Estimated by a model fitted to DFT

| Crystal | Theory | Remark | Result |
|---|---|---|---|
| P63/mmc Zr2InN(0001) on I-42d CuAlTe2(110) | ML-predicted r2SCAN+rVV10 | this method failed a lab check: work of separation | work per unit area to separate the interface into two free surfaces 2.34 J/m² |
| GeO2 (110) (rutile structure)/Fe (110) interface | ML-predicted r2SCAN+rVV10 | this method failed a lab check: a work of adhesion's change between two substrates | reversible work per unit area to separate the interface into two free surfaces 1.88 J/m² |
| P2_1/c Pd7Se2 (001) deposited on Fm-3m LiCl (100) | ML-predicted r2SCAN+rVV10 | this method failed a lab check: work of separation | work per unit area to separate the interface into two free surfaces 0.43 J/m² |
| P-62m Pt2Ge (10-10) deposited on P-3m1 ZrTe2 (0001) | ML-predicted r2SCAN+rVV10 | - | work per unit area to separate the interface into two free surfaces 0.98 J/m² |
| I4_1/a SrWO4 (001) deposited on Cmc2_1 Bi2GeO5 (100) | ML-predicted r2SCAN+rVV10 | - | work per unit area to separate the interface into two free surfaces 1.08 J/m² |
| Pm-3m MgAu (110) deposited on Ia-3 La2O3 (110) | ML-predicted r2SCAN+rVV10 | this method failed a lab check: work of separation | work per unit area to separate the interface into two free surfaces 0.91 J/m² |
| I4_1/amd YSi2 (001) deposited on P-3m1 TiSe2 (0001) | ML-predicted r2SCAN+rVV10 | - | work per unit area to separate the interface into two free surfaces 0.45 J/m² |
| C2/m Nb6C5(11-1) on P63/mmc Mg(10-11) | ML-predicted r2SCAN+rVV10 | - | work per unit area to separate the interface into two free surfaces 2.54 J/m² |